# Neural-network predictions for possibly hypothetical materials

With ML-DFT (r2SCAN), we obtain for Na<sub>4</sub>Sc<sub>3</sub>InS<sub>8</sub> in R-3m a hole mass (along c) of 7.0 m_e.
Calculations on Cr<sub>5</sub>Ge<sub>4</sub>Rh<sub>3</sub>O<sub>19</sub> in P2<sub>1</sub>/m with ML-r2SCAN+U shifted to the HSE06 gap yield a refractive index at long wavelengths of 2.22.
Calculations on Fe3Si2Ni12Au3 in P2 with ML-DFT (r2SCAN) yield a vibrational free energy (298 K) of -11 meV/atom.
Calculations on Na<sub>2</sub>LaInO<sub>4</sub> in P2/m with ML-r2SCAN shifted to the HSE06 gap yield an efficiency of an ideal solar cell 0.5 μm thick by direct absorption of 0.2 %.
Calculations on a N interstitial (N<sub>i</sub>) in GaIn<sub>3</sub>N<sub>4</sub> in Pm (in the growth that favours it most) with ML-r2SCAN with HSE06 band edges (remark: further charges may be stable) yield a formation energy with Fermi level at valence band top (charge -1) of 5.74 eV.
Calculations on TaB<sub>2</sub>(10-11) on a LaGa<sub>2</sub>(0001) substrate with ML-r2SCAN+rVV10 yield a contact potential of 0.68 eV.
With ML-r2SCAN+rVV10, we obtain for Y<sub>3</sub>SbP in Pnma a lowest plasma frequency of 1.20 eV.
With ML-hybrid DFT (HSE06), we obtain for GaZrNbTe<sub>6</sub> in I-4 a net magnetic moment of 0.000 μB/atom.
With ML-r2SCAN shifted to the HSE06 gap, we obtain for BeSiB2N4 in I-4 a birefringence at 589 nm of 0.0060.
With ML-DFT (r2SCAN), we obtain for Ti15AlPt2Rh3 in I41/amd a states at Fermi level with spin-orbit coupling of 0.73 per eV per atom.
With ML-r2SCAN+rVV10, we obtain for La<sub>4</sub>Bi<sub>3</sub>PdRu in P4/nmm a states at the Fermi level of 0.441 per eV per atom.
Calculations on NaF in I4/mmm with ML-r2SCAN+rVV10 shifted to the HSE06 gap yield a refractive index at 589 nm (along c) of 1.38.
Calculations on Al<sub>2</sub>Cu<sub>14</sub>NiIr<sub>7</sub> in P1 with ML-DFT (r2SCAN) yield a states at Fermi level of 0.521 per eV per atom.
With ML-r2SCAN+U, we obtain for Cs<sub>3</sub>CoO<sub>3</sub> in P-1 a mean field temperature of 19.8 K.
Calculations on CuLa<sub>2</sub>GaSe<sub>4</sub> in I-42m with ML-DFT (r2SCAN) yield a largest longitudinal e of 0.40 C/m².
Calculations on SrCa<sub>5</sub>Te<sub>6</sub> in C2/m with ML-DFT (r2SCAN) yield a r2SCAN gap without the coupling of 1.99 eV.
Calculations on Ti<sub>3</sub>MoAl in Cmcm with ML-DFT (r2SCAN) yield an interband ε2 (2 eV) of 27.4.
Calculations on Cmce CoGe2(110) on P63/mmc BN(0001) with ML-r2SCAN+rVV10 yield a shortest distance across of 3.21 Å.
Calculations on AuGaSeS in I2<sub>1</sub>2<sub>1</sub>2<sub>1</sub> with ML-DFT (r2SCAN) yield a highest polar longitudinal frequency of 357 cm-1.
With ML-DFT (r2SCAN), we obtain for Cu7GaAl4 in P-1 an elastic constant (C33) of 250 GPa.
With ML-r2SCAN+rVV10, we obtain for a neutral missing Sb atom (v<sub>Sb</sub>) in K<sub>2</sub>AuSb in Cmcm a change of the net moment by a vacancy of 0.699 μB.
Calculations on the NaCl(100)/K<sub>2</sub>Te(110) heterointerface, coincidence cell 2 with ML-r2SCAN+rVV10 with HSE06 band edges yield a conduction offset (film less substrate) of 0.71 eV.
Calculations on PdRh<sub>4</sub>ZnGa<sub>2</sub> in P4/mmm with ML-DFT (r2SCAN) yield a mean interband ε2 from 800 to 2500 nm of 34.1.
Calculations on Ti2Pt9Sn in P4/mmm with ML-DFT (r2SCAN) yield a Debye temperature of 304 K.
With ML-DFT (r2SCAN), we obtain for Rh<sub>8</sub>Ti in I4/mmm an absorption of a small sphere in water (400 to 700 nm) of 7.61 μm²/μm³.
With ML-DFT (r2SCAN), we obtain for Ba3HfF10 in Cmcm an isochoric specific heat at 298 K of 0.402 J/(g K).
With ML-DFT (r2SCAN), we obtain for Ag<sub>3</sub>AuMg<sub>4</sub> in I4/mmm an elastic constant (C11) of 137 GPa.
Calculations on Co<sub>4</sub>IrSn<sub>5</sub> in P4/mmm with ML-DFT (r2SCAN) yield a log moment slope with log volume of 2.36.
Calculations on Pt<sub>2</sub>Cu<sub>2</sub>Au<sub>3</sub> in P-1 with ML-DFT (r2SCAN) yield a volume of 15.2 Å³/atom.
With ML-r2SCAN+U and HSE06, we obtain for BaSrCu<sub>12</sub>O<sub>8</sub> in P3<sub>1</sub>21 a size of hydrostatic d of 0.05 pC/N.
Calculations on LiCr12N12 in Cmcm with ML-r2SCAN+D4 yield a magnetisation of 0.003 T.
Calculations on CaSnSiO<sub>4</sub> in Pnma with ML-r2SCAN+U yield an elastic constant (C44) of 38.8 GPa.